Every entry in this file is a machine-learned estimate of what the listed functional would return, not a calculated or measured result. Some random noise has been added.

What does surrogate r2SCAN+rVV10 give for the interfacial work of separation of a layer of Ru(0001) on a substrate of baryte-type BaSO4(100) with 2/3 ML of Si sandwiched between them (remark: this method failed a lab check: a work of adhesion's change between two substrates)? about 0.8 J/m2.
If you need the vacancy-dopant cluster binding energy (amount by which the neutral cluster lies below all its isolated neutral parts) for a cluster of one Si and three Sb substituted next to a vacancy in germanium, surrogate HSE06 gives 4.5 eV.
The binding energy that surrogate HSE06 assigns to the nearest-neighbour pair of Re on a host lattice site and a single Co interstitial in Si (Fd-3m) (remark: all defects neutral) is 1.6 eV.
Here the association energy (energy released on pairing, with all species neutral) for a pair of adjacent defects in SiGe comprising one Au atom in an interstitial position and Ru on the Ge sublattice is given by surrogate HSE06 as 1.7 eV.
Property: bulk-to-interface segregation energy; system: Ru at an interstitial site sitting between the amorphous Y2O3 film and the Si(001) surface (remark: an idealized interface; a learned potential made the glass); surrogate r2SCAN value: 0.1 eV.
